| Formula | Functional | Density [g/cm³] |
|---|---|---|
| amorphous Ge25Ga11S57Te7 | an ML model of a learned potential | 3.22 |
| Ga0.07Ge0.25Te0.68 glass | an ML model of a learned potential | 5.30 |
| SiSnSrOxNy glass (Si:Sn:Sr = 75:21:4, O:N = 83:17) | an ML model of a learned potential | 3.03 |
| amorphous As19Ga81 | an ML model of a learned potential | 4.78 |
| Ge0.18As0.53Te0.12Se0.17 glass | an ML model of a learned potential | 4.73 |
| As0.27Sb0.11Te0.23Se0.35S0.04 glass | an ML model of a learned potential | 4.84 |
| amorphous As10Ge8Te38Se44 | an ML model of a learned potential | 4.80 |
| amorphous Si55Ta39La6 oxide | an ML model of a learned potential | 4.35 |
| Ge0.12Te0.88 glass | an ML model of a learned potential | 5.57 |
| Ge0.11Sb0.1Se0.79 glass | an ML model of a learned potential | 4.36 |
| Si0.39Sb0.08Te0.53 glass | an ML model of a learned potential | 4.35 |
| Si0.22Se0.78 glass | an ML model of a learned potential | 3.39 |
| Si0.46Al0.46Ta0.08O1.81 glass | an ML model of a learned potential | 2.91 |
| Ga0.18As0.06Sb0.17Te0.59 glass | an ML model of a learned potential | 5.59 |
| SiScSrTiOxNy glass (Si:Sc:Sr:Ti = 51:28:14:7, O:N = 61:39) | an ML model of a learned potential | 3.37 |
| Sr0.36Y0.32Ta0.2Si0.12O1.58 glass | an ML model of a learned potential | 5.23 |
| amorphous As48Se52 | an ML model of a learned potential | 4.26 |
| YSiTiOxNy glass (Y:Si:Ti = 39:37:24, O:N = 80:20) | an ML model of a learned potential | 4.09 |
| amorphous As11Si6Ge83 | an ML model of a learned potential | 4.80 |
| amorphous Ga12Si4S67Se17 | an ML model of a learned potential | 2.63 |
| Ge0.32Si0.09S0.59 glass | an ML model of a learned potential | 2.82 |
| amorphous Ge52Te48 | an ML model of a learned potential | 5.38 |
| SiTaLaOxNy glass (Si:Ta:La = 62:25:13, O:N = 78:22) | an ML model of a learned potential | 4.44 |
| Si0.71Ti0.29O2 glass | an ML model of a learned potential | 2.52 |
| Ge0.09As0.09Sb0.18Se0.64 glass | an ML model of a learned potential | 4.60 |
| Si0.52La0.24Y0.24O1.76 glass | an ML model of a learned potential | 4.12 |
| Al0.49Sc0.29Sr0.13Si0.09O1.48 glass | an ML model of a learned potential | 3.35 |
| SiAlTiOxNy glass (Si:Al:Ti = 63:28:9, O:N = 93:7) | an ML model of a learned potential | 2.45 |
| amorphous Si33Sb19Te13Se35 (at.%) | an ML model of a learned potential | 4.06 |
| SiTaOxNy glass (Si:Ta = 78:22, O:N = 63:37) | an ML model of a learned potential | 3.89 |
| Sb0.17Te0.4Se0.43 glass | an ML model of a learned potential | 5.36 |
| Al0.74Si0.15Mg0.11O1.52 glass | an ML model of a learned potential | 2.81 |